Estimates, from a fitted model

For each compound: ML-estimated rigidity modulus [GPa]; ML-estimated formation enthalpy [eV per atom]; ML-estimated modulus of compression [GPa]
Ti2SiRh, 64, -0.8, 172
Sr2Ti2CO8, 49, -3.0, 109
Mn0.2Lu0.8, 32, -0.08, 60
Hf0.8Dy0.2Fe2, 77, -0.25, 157
Mn6Ni3Pt11, 80, -0.39, 199
Zr0.94Ti0.06O2, 90, -3.8, 176
Hf3P4O16, 60, -3.1, 122
InAs0.11P0.89, 33, -0.35, 67
DyTaS4, 30, -1.6, 70
LuCd, 33, -0.37, 68
Y2Ge2Mg, 58, -0.9, 76
Mg2Ge0.49Ag0.09Sn0.41Ga0.01, 35, -0.30, 47.5
Pd7Pb, 42, -0.17, 168
Nb2Se5, 25, -0.8, 44.1
CaSnH6O6, 27, -1.6, 50.1
Ni4Sb9.93Sn2.07, 40, -0.20, 81
Dy2S, 40, -1.5, 74
Li3AlCl6, 14, -2.0, 27.3
cubic MoTiV (space group Im-3m), 54, -0.12, 170
SrCdSi, 34, -0.39, 51
KNi15, 69, 0.02, 156
SrY2Tm2O7, 75, -3.8, 140
CrTc, 90, 0.01, 230
Mn2S7, 27, -0.53, 45.7